Within ML-r²SCAN, an amorphous SiO2–HfO2 dielectric stack incorporating a layer of Ge–Tc–O with cation fractions of 75% Ge and 25% Tc (remark: a learned potential made the glass; this method failed a lab check; the HfO2 is largely crystalline) is found to have a threshold voltage shift of -0.177 V.

Within ML-r²SCAN, Ni2SrP2 (1 0 1) (I4/mmm) is found to have a vacuum work function of 4.48 eV.

K2AuSb2 (Cmcm) was studied in ML-r²SCAN, where its shear elastic modulus equals 8.8 GPa.

Within ML-r²SCAN, Al4Ga6O15 (R3) is found to have a shear elastic modulus of 108 GPa.

Within ML-HSE06 with spin–orbit coupling, the AlP/MgS0.25Se0.4375Te0.3125 heterojunction, strained to InP (001) (remark: this method failed a lab check) is found to have a valence band offset ΔE_v (positive if lower in MgS0.25Se0.4375Te0.3125) of 0.40 eV.

HoGaO3 (Ia-3) was studied in ML-r²SCAN (remark: without LO-TO splitting), where its highest optical phonon frequency at Γ equals 689 cm⁻¹.

AuRh2Hf (I4/mmm) was studied in ML-r²SCAN, where its predicted band gap E_g equals 0.00 eV.

Within ML-r2SCAN+rVV10, a-Nb0.55Ti0.45Ox (remark: a learned potential made the glass) is found to have a formation energy E_f of -3.03 eV/atom.

Within ML-r²SCAN, Cr2ScMnSe6 (R3) is found to have a ΔH_f of -1.03 eV/atom.

Within ML-r²SCAN, largely disordered PtY on a HfO2 substrate, with 2 interfacial O atoms per nm² (remark: a learned potential made the glass; this method failed a lab check) is found to have an effective metal work function of 3.51 eV.

P63mc InN(11-20) on I-42d ZnSnP2(101) was studied in ML-r2SCAN+rVV10 with HSE06 band edges, where its valence band offset ΔE_v (positive if lower in ZnSnP2) equals -0.87 eV.

Within ML-PBEsol, Ni3MgSi2 (0001) (P6_3/mmc) is found to have a vacuum work function of 3.24 eV.